Neural-network predictions for real and hypothetical materials.

When C$_{3}$H$_{6}$MnN$_{4}$O$_{4}$ [Pca2$_{1}$] is calculated with ML-r2SCAN+rVV10, the electron band mass is 10.8 m0. When TiRb$_{2}$Br$_{5}$ [Pmmm] is calculated with ML-r2SCAN+U+rVV10, the electron band mass is 8.1 m0. We ran ML-r2SCAN+U on SnPa$_{2}$CoO$_{8}$ [Cmmm] and found that its electron band mass is 10.9 m0. We ran ML-r²SCAN on CaMg4Se5 [C2/m] and found that its electron band mass is 0.36 m0. When AgYCaTe$_{3}$ [C2/m] is calculated with ML-r²SCAN, the electron band mass is 0.37 m0. We ran ML-r2SCAN+rVV10 on BiLiRb$_{2}$ [Pmma] and found that its electron band mass is 0.160 m0. We ran ML-r2SCAN+rVV10 on C7H6ClN5Zn [Cc] and found that its electron band mass is 7.1 m0. When SiSn$_{3}$Ge$_{3}$S$_{10}$ [R3] is calculated with ML-r2SCAN+rVV10, the electron band mass is 0.99 m0.